Estimated by a model fitted to DFT

HfO2 (space group P21/c), Fe in interstitial configuration in charge state +4, monoclinic; ML-r2SCAN; diffusion barrier: 3.04 eV
CaF2, interstitial Ta, q = +5, fluorite-type; estimated HSE06; migration barrier: 3.3 eV
zinc-blende AlAs, interstitial Ga atom, q = +1; ML-predicted r2SCAN; activation energy for migration: 1.16 eV
GaP, Zr(i), q = 0, zinc-blende; ML-predicted r2SCAN; migration barrier: 1.68 eV
SiC, Ca on Si moving with a neighbouring V_Si carrying total charge +2, 3C; surrogate HSE06; rate-limiting migration barrier: 5.29 eV
ZrO2 (space group P42/nmc), S hopping via vacancies, tetragonal, on O's site, paired with a vacancy of O, charge 0; ML-estimated r2SCAN; kinetic barrier to long-range diffusion: 2.75 eV
zinc-blende ZnSe, Mo_i(+1); ML-HSE06; activation energy for migration: 0.98 eV
AlN (space group P63mc), Ru_i in the +4 charge state, wurtzite; ML-predicted HSE06; long-range migration barrier: 2.89 eV